cubic W3Ga (space group No. 223) was studied in ML-DFT-r2SCAN, where its longitudinal acoustic velocity equals 5.29 km s⁻¹.
Tc4Ni2GeGa (space group P-4m2) was studied in ML-DFT-r2SCAN, where its longitudinal acoustic velocity equals 5.97 km s⁻¹.
Within ML-DFT-r2SCAN, cubic ordered Mg0.5Zn0.5Ni3N (space group No. 225) is found to have a longitudinal acoustic velocity of 6.34 km s⁻¹.
Within ML-r²SCAN+U, monoclinic K8MnPdF14 (space group No. 15) is found to have a longitudinal acoustic velocity of 4.23 km s⁻¹.
Within ML-DFT-r2SCAN, trigonal Ca10(PO4)6Te (space group No. 147) is found to have a longitudinal acoustic velocity of 6.64 km s⁻¹.
Within ML-r²SCAN+rVV10, orthorhombic Ba2LaAlTe5 (space group No. 36) is found to have a longitudinal acoustic velocity of 3.13 km s⁻¹.
Within ML-r²SCAN+rVV10, SeF6 (space group Pnma) is found to have a longitudinal acoustic velocity of 2.58 km s⁻¹.
SrAu2(SO4)4 (space group C2/m) was studied in ML-DFT-r2SCAN, where its longitudinal acoustic velocity equals 3.42 km s⁻¹.
Within ML-DFT-r2SCAN, MgIn5 (space group P6/mmm) is found to have a longitudinal acoustic velocity of 2.82 km s⁻¹.
Within ML-DFT-r2SCAN, trigonal Ti2VAgB5Rh2 (space group No. 156) is found to have a longitudinal acoustic velocity of 7.24 km s⁻¹.
orthorhombic Sr9Y3PtRh2 (space group No. 65) was studied in ML-DFT-r2SCAN, where its longitudinal acoustic velocity equals 3.13 km s⁻¹.
Within ML-DFT-r2SCAN, Zn3OCl4 (space group P213) is found to have a longitudinal acoustic velocity of 3.72 km s⁻¹.
orthorhombic Na2Cr2O7 (space group No. 64) was studied in ML-DFT-r2SCAN, where its longitudinal acoustic velocity equals 4.51 km s⁻¹.
Within ML-DFT-r2SCAN, Zn4Ni3Pd3Pt3Au3 (space group R-3m) is found to have a longitudinal acoustic velocity of 4.15 km s⁻¹.
Within ML-DFT-r2SCAN, tetragonal CuAuGa4 (space group No. 123) is found to have a longitudinal acoustic velocity of 3.85 km s⁻¹.
trigonal BaMgZn2Ge2 (space group No. 164) was studied in ML-DFT-r2SCAN, where its longitudinal acoustic velocity equals 4.13 km s⁻¹.
AuHf15O32 (space group P1) was studied in ML-DFT-r2SCAN, where its longitudinal acoustic velocity equals 5.73 km s⁻¹.
tetragonal La4MgIn3 (space group No. 123) was studied in ML-DFT-r2SCAN, where its longitudinal acoustic velocity equals 3.49 km s⁻¹.
trigonal Y2Zr2ScCo5 (space group No. 143) was studied in ML-DFT-r2SCAN, where its longitudinal acoustic velocity equals 4.75 km s⁻¹.
trigonal Mg6Zr3Sc2Zn4Ir6 (space group No. 164) was studied in ML-DFT-r2SCAN, where its longitudinal acoustic velocity equals 4.53 km s⁻¹.
Within ML-r²SCAN+rVV10, F6H11NO4 (space group C2) is found to have a longitudinal acoustic velocity of 4.22 km s⁻¹.
rhombohedral Sc4Ni2IrGa (space group No. 166) was studied in ML-DFT-r2SCAN, where its longitudinal acoustic velocity equals 5.24 km s⁻¹.
rhombohedral Y2Zn2S (space group No. 166) was studied in ML-DFT-r2SCAN, where its longitudinal acoustic velocity equals 4.86 km s⁻¹.
cubic Ba2MgIn (space group No. 225) was studied in ML-DFT-r2SCAN, where its longitudinal acoustic velocity equals 2.98 km s⁻¹.
tetragonal Mg2Pt8Sb (space group No. 123) was studied in ML-DFT-r2SCAN, where its longitudinal acoustic velocity equals 4.27 km s⁻¹.
tetragonal Sc2AlPd (space group No. 123) was studied in ML-DFT-r2SCAN, where its longitudinal acoustic velocity equals 5.53 km s⁻¹.
Within ML-DFT-r2SCAN, Hf6Sc4SiGeN12 (space group C2/m) is found to have a longitudinal acoustic velocity of 6.75 km s⁻¹.
Ti3Fe4Cu2 (space group C2/m) was studied in ML-DFT-r2SCAN, where its longitudinal acoustic velocity equals 5.48 km s⁻¹.
Within ML-DFT-r2SCAN, orthorhombic Ca2ZrRh4Au4 (space group No. 69) is found to have a longitudinal acoustic velocity of 4.18 km s⁻¹.
W2S5 (space group R-3m) was studied in ML-DFT-r2SCAN, where its longitudinal acoustic velocity equals 3.49 km s⁻¹.
rhombohedral Sc2MgPd4As (space group No. 166) was studied in ML-DFT-r2SCAN, where its longitudinal acoustic velocity equals 4.46 km s⁻¹.
Within ML-DFT-r2SCAN, Y3S4 (space group Cmmm) is found to have a longitudinal acoustic velocity of 5.78 km s⁻¹.